Learned estimates of DFT results for materials that may not exist (not first-principles results).

With ML-r²SCAN+U, we obtain for rhombohedral SnNiO3 in R3, no. 146 (remark: without LO-TO splitting) an ω_max(Γ) of 662 cm-1.

Calculations on orthorhombic La7PN5 in Cmcm, no. 63 with ML-r2SCAN (remark: without LO-TO splitting) yield an ω_max(Γ) of 445 cm-1.

Calculations on triclinic CuNi2P2O8 in P-1, no. 2 with ML-r²SCAN+U (remark: without LO-TO splitting) yield an ω_max(Γ) of 1116 cm-1.

Calculations on monoclinic GaCa3N3 in P21/c, no. 14 with ML-r2SCAN (remark: without LO-TO splitting) yield an ω_max(Γ) of 632 cm-1.

Calculations on triclinic CrTaRaBaO6 in P-1, no. 2 with ML-r2SCAN (remark: without LO-TO splitting) yield an ω_max(Γ) of 801 cm-1.

Calculations on Fr3Mn2Br7 in P-1 with ML-r²SCAN+U+rVV10 (remark: without LO-TO splitting) yield an ω_max(Γ) of 200 cm-1.

Calculations on monoclinic CdCeNa2Se4 in P2/m, no. 10 with ML-r²SCANh (remark: without LO-TO splitting) yield an ω_max(Γ) of 219 cm-1.

With ML-r²SCAN+U, we obtain for rhombohedral HfCo2O4 in R-3m, no. 166 (remark: without LO-TO splitting) an ω_max(Γ) of 700 cm-1.

Calculations on monoclinic Bi6Mn2Sr5Ra in C2/m, no. 12 with ML-r²SCAN+rVV10 (remark: without LO-TO splitting) yield an ω_max(Γ) of 183 cm-1.

Calculations on trigonal Au3PdSc2S5 in P3, no. 143 with ML-r2SCAN (remark: without LO-TO splitting) yield an ω_max(Γ) of 376 cm-1.

With ML-r2SCAN, we obtain for triclinic PtSi3As2 in P1, no. 1 (remark: without LO-TO splitting) an ω_max(Γ) of 471 cm-1.

Calculations on orthorhombic NiCu5Ga6Hf2 in Cmmm, no. 65 with ML-r2SCAN (remark: without LO-TO splitting) yield an ω_max(Γ) of 297 cm-1.